1. La4Co3Al16 (P4/mmm): ML-r2SCAN absorption of a small sphere in water (700 to 1350 nm) 3.84 μm²/μm³
2. Ba2NbTe3 (Cmcm): ML-r2SCAN+rVV10 absorption of a small sphere in water (700 to 1350 nm) 4.59 μm²/μm³
3. MgRuO3 (P63/mmc): ML-r2SCAN absorption of a small sphere in water (700 to 1350 nm) 14.8 μm²/μm³
4. ScZnCr2PdPt8Rh4 (I4/mmm): ML-r2SCAN absorption of a small sphere in water (700 to 1350 nm) 3.03 μm²/μm³
5. CaZnIr (Pnma): ML-r2SCAN absorption of a small sphere in water (700 to 1350 nm) 5.10 μm²/μm³
6. Hf2Be2Nb6SnPd (P3m1): ML-r2SCAN absorption of a small sphere in water (700 to 1350 nm) 3.97 μm²/μm³
7. MgBi4 (C2/m): ML-r2SCAN+rVV10 absorption of a small sphere in water (700 to 1350 nm) 3.14 μm²/μm³
8. Pr10Zr5Co3Sn6 (Cmmm): ML-r2SCAN absorption of a small sphere in water (700 to 1350 nm) 5.15 μm²/μm³
9. Sr2CrSe3 (P-3m1): ML-r2SCAN+rVV10 absorption of a small sphere in water (700 to 1350 nm) 7.38 μm²/μm³
10. Ba2SnCu3Zn4 (P-4m2): ML-r2SCAN absorption of a small sphere in water (700 to 1350 nm) 4.48 μm²/μm³
11. SrTa3C4 (Pm-3m): ML-r2SCAN absorption of a small sphere in water (700 to 1350 nm) 8.00 μm²/μm³
12. CaMg4Ga2 (P4_2/mnm): ML-r2SCAN absorption of a small sphere in water (700 to 1350 nm) 3.64 μm²/μm³
13. La3SbS2 (Immm): ML-r2SCAN+rVV10 absorption of a small sphere in water (700 to 1350 nm) 24.6 μm²/μm³
14. Hf6ZnZr (P4/mmm): ML-r2SCAN absorption of a small sphere in water (700 to 1350 nm) 3.95 μm²/μm³
15. Ag4Au4Pt (I4/mmm): ML-r2SCAN absorption of a small sphere in water (700 to 1350 nm) 3.18 μm²/μm³
16. Sc2Sn5In (Pbam): ML-r2SCAN absorption of a small sphere in water (700 to 1350 nm) 2.79 μm²/μm³